Wherever a method is named below, the value is a machine-learned estimate of what it would give, not a calculation or measurement. Some random noise has been added.

Result for the Pt_Ge substitutional defect as a nearest neighbour of one Ti atom in an interstitial position in Ge (Fd-3m), ML-predicted HSE06 level, binding energy (drop in energy from two distant neutral defects to one neutral pair): 2.21 eV.
The ML-predicted HSE06 prediction for the binding energy of W at an interstitial site as a nearest neighbour of the Mg-on-Ge substitution in Ge (remark: all defects neutral) is about 1.6 eV.
ML-predicted HSE06 predicts the overall binding energy for a vacancy with two S and one Ga on neighbouring lattice sites in Si (remark: all defects neutral) to be 6.97 eV.
The ML-predicted HSE06 number for the trap binding energy (last interstitial only, all species neutral, positive if trapped) of an interstitial H atom bound to a vacancy with three Te on neighbouring lattice sites in germanium is 2.2 eV.
According to ML-predicted HSE06, the pair dissociation energy (energy needed to split the neutral pair into isolated neutral defects) for a defect pair in SiGe, ordered as zinc blende (the real alloy is random) with Ba occupying one Si site next to W occupying one Si site equals 0.9 eV.
